Learned estimates of DFT results for known or invented materials (not calculations).

We ran ML-r²SCAN on TiRuPdPt in Pmmm and found that its G-modulus is 130 GPa.